{"compound": "triclinic Sm3Ta2AlCoSbS17", "space_group": "P1, triclinic", "method": "ML-r²SCAN+rVV10", "remark": "without LO-TO splitting", "highest Γ-point phonon frequency [1/cm]": 534}
{"compound": "monoclinic Cd2Sn2SbP3", "space_group": "C2, monoclinic", "method": "ML-r²SCAN+rVV10", "remark": "without LO-TO splitting", "highest Γ-point phonon frequency [1/cm]": 336}
{"compound": "monoclinic NaAlH4", "space_group": "P21/c, monoclinic", "method": "ML-r²SCAN", "remark": "without LO-TO splitting", "highest Γ-point phonon frequency [1/cm]": 1930}
{"compound": "orthorhombic CaBaGeO4", "space_group": "P212121, orthorhombic", "method": "ML-r²SCAN", "remark": "without LO-TO splitting", "highest Γ-point phonon frequency [1/cm]": 792}
{"compound": "triclinic Zr5TiGe2O15", "space_group": "P1, triclinic", "method": "ML-r²SCAN+U", "remark": "without LO-TO splitting", "highest Γ-point phonon frequency [1/cm]": 785}
{"compound": "Cd3CaTa2O9", "space_group": "P-3m1", "method": "ML-r²SCANh", "remark": "without LO-TO splitting", "highest Γ-point phonon frequency [1/cm]": 852}
{"compound": "monoclinic Mn2Sb2O7", "space_group": "P21/m, monoclinic", "method": "ML-r²SCAN+U", "remark": "without LO-TO splitting", "highest Γ-point phonon frequency [1/cm]": 793}
{"compound": "orthorhombic Ni5B16", "space_group": "Pmma, orthorhombic", "method": "ML-r²SCAN", "remark": "without LO-TO splitting", "highest Γ-point phonon frequency [1/cm]": 1068}
{"compound": "monoclinic TeMoO6", "space_group": "P21/c, monoclinic", "method": "ML-r²SCAN", "remark": "without LO-TO splitting", "highest Γ-point phonon frequency [1/cm]": 958}
{"compound": "Li2SnS3", "space_group": "Cmce", "method": "ML-r²SCAN", "remark": "without LO-TO splitting", "highest Γ-point phonon frequency [1/cm]": 407}
{"compound": "monoclinic BiInO3", "space_group": "C2/m, monoclinic", "method": "ML-PBEsol+U", "remark": "without LO-TO splitting", "highest Γ-point phonon frequency [1/cm]": 607}
{"compound": "cubic Rb6CuSi2O8", "space_group": "Pm-3m, cubic", "method": "ML-r²SCAN", "remark": "without LO-TO splitting", "highest Γ-point phonon frequency [1/cm]": 960}
{"compound": "triclinic Li4ZnCuSbP", "space_group": "P-1, triclinic", "method": "ML-r²SCANh", "remark": "without LO-TO splitting", "highest Γ-point phonon frequency [1/cm]": 422}
{"compound": "orthorhombic CsMoWBr9", "space_group": "Cmc21, orthorhombic", "method": "ML-r²SCAN+U+rVV10", "remark": "without LO-TO splitting", "highest Γ-point phonon frequency [1/cm]": 278}
{"compound": "Sr2As", "space_group": "I4/mmm", "method": "ML-r²SCAN+rVV10", "remark": "without LO-TO splitting", "highest Γ-point phonon frequency [1/cm]": 162}
{"compound": "LaRh2", "space_group": "Fd-3m", "method": "ML-r²SCAN", "remark": "without LO-TO splitting", "highest Γ-point phonon frequency [1/cm]": 212}